Estimated by a model fitted to DFT

TiAl(101) on WSi2(101) (molybdenum disilicide structure) by ML-predicted r²SCAN+rVV10 (remark: this method has passed no lab check, and failed one on pairs that react) → work of separation 3.45 J/m²
tetragonal Cu2CdSiTe4(110) on cubic BaZrO3(110) by ML-predicted r²SCAN+rVV10 → work of separation 0.82 J/m²
orthorhombic HfSi2(010) on MoSi2-type TaNi2(112) by ML-predicted r²SCAN+rVV10 → work of separation 4.68 J/m²
Cu3Au(111) on top of Si-terminated Ti3SiC2(0001) (312 MAX type) by ML-predicted r²SCAN+rVV10 (remark: this method has passed no lab check, and failed one on pairs that react) → work of separation 2.96 J/m²
CsCl-type ThTe(110) on A15 Nb3Au(110) by ML-predicted r²SCAN+rVV10 → work of separation 2.77 J/m²
hexagonal TaB2(10-11) on hexagonal SrPd5(11-21) by ML-predicted r²SCAN+rVV10 → work of separation 3.03 J/m²
P-3m1 Ti2O(0001) on P63/mmc Ru2B3(10-11) by ML-predicted r²SCAN+rVV10 → work of separation 5.9 J/m²
cubic CdS(111)A on hexagonal LaSeF(0001) by ML-predicted r²SCAN+rVV10 → work of separation 0.96 J/m²
cubic YMg(100) on tetragonal TiGa3(112) by ML-predicted r²SCAN+rVV10 → work of separation 2.58 J/m²
Fm-3m YH2(111) on Pnma SrZnO2(101) by ML-predicted r²SCAN+rVV10 (remark: this method failed a lab check: work of separation) → work of separation 1.13 J/m²
hexagonal WB2(0001) on rock-salt ThP(100) by ML-predicted r²SCAN+rVV10 → work of separation 3.11 J/m²
Pm-3m NdCd(100) on Fm-3m LaMg3(100) by ML-predicted r²SCAN+rVV10 → work of separation 2.33 J/m²
cubic HfW2(100) on tetragonal MnAl(001) by ML-predicted r²SCAN+rVV10 → work of separation 4.81 J/m²
CuZn(110) on top of MgTiO3(0001) (ilmenite type) by ML-predicted r²SCAN+rVV10 (remark: this method failed a lab check: a work of adhesion's change between two substrates) → work of separation 0.77 J/m²
P213 CoSi(110) on Pnma YF3(010) by ML-predicted r²SCAN+rVV10 (remark: this method failed a lab check: work of separation) → work of separation 0.34 J/m²
hexagonal ZnS(10-10) on orthorhombic CuSbS2(001) by ML-predicted r²SCAN+rVV10 → work of separation 0.61 J/m²